CsKRbBi (P-3m1) by ML-r2SCAN+rVV10 → energy separation to the next conduction band 1.90 eV
La2BiNiO7 (Imma) by ML-DFT-r2SCAN → energy separation to the next conduction band 0.76 eV